Machine-learning estimates, not calculations

formula & method & remark & work of separation [J/m²] \\
\hline
TiAl-ended Ti$_3$AlN(001)/Pt(111) interface & ML-predicted r²SCAN+rVV10 & this method has passed no lab check, and failed one on pairs that react & 5 \\
MgF$_2$(100)/Cu$_3$Au(111) interface & ML-predicted r²SCAN+rVV10 & this method failed a lab check: a work of adhesion's change between two substrates & 0.4 \\
hexagonal Ru(0001) covered by cubic HfRu(100) & ML-predicted r²SCAN+rVV10 & - & 5.1 \\
Sc-ended ScB$_2$(0001)/Re(0001) interface & ML-predicted r²SCAN+rVV10 & this method has passed no lab check, and failed one on pairs that react & 4.1 \\
Cmcm Zr3AlN(010) on P42/mnm TiO2(110) & ML-predicted r²SCAN+rVV10 & this method failed a lab check: work of separation & 3.7 \\
cubic GaN(110) covered by trigonal Sc$_2$C(01$\bar{1}$1) & ML-predicted r²SCAN+rVV10 & this method failed a lab check: work of separation & 2.8 \\
P63/mmc Na3P(0001) on R-3m RbLaSe2(0001) & ML-predicted r²SCAN+rVV10 & - & 0.6 \\
rhombohedral Ba$_3$Nb$_2$O$_8$(0001) covered by hexagonal YCu$_5$(10$\bar{1}$0) & ML-predicted r²SCAN+rVV10 & this method failed a lab check: work of separation & 1 \\
cubic BaSnO$_3$(100) covered by cubic RuAl(110) & ML-predicted r²SCAN+rVV10 & this method failed a lab check: work of separation & 2.1 \\
MoC(10$\bar{1}$1)/CuZn(110) interface & ML-predicted r²SCAN+rVV10 & this method has passed no lab check, and failed one on pairs that react & 2.9 \\
β-Ba$_2$TiO$_4$(001) covered by orthorhombic YGe$_3$(010) & ML-predicted r²SCAN+rVV10 & this method failed a lab check: work of separation & 0.9 \\
Fd-3m NdPt2(110) on P-3m1 Ta2C(0001) & ML-predicted r²SCAN+rVV10 & - & 4.3 \\